Surrogate-model predictions

{"compound": "Er₂O₂Se(011̄1) on a CeO₂(110) substrate", "method": "surrogate r²SCAN+rVV10", "work of interfacial separation [J m⁻²]": 1.08}
{"compound": "Im-3m K(111) on P63/mmc V2GaC(0001)", "method": "surrogate r²SCAN+rVV10", "work of interfacial separation [J m⁻²]": 1.1}